Surrogate-model predictions

With estimated r2SCAN+rVV10, we obtain for F-43m GaP(100) on Fm-3m TmN(100) an interfacial work of separation of 1.31 J m⁻².
With estimated r2SCAN+rVV10, we obtain for Fm-3m Pd(110) on Fm-3m Au(110) an interfacial work of separation of 3.01 J m⁻².